CsYW2O8 -> ML-estimated refractive index n: 2.03

Ba2CdF6 has an ML-estimated refractive index of 1.5.

The ML-estimated refractive index of CoH2S2 is roughly 2.30.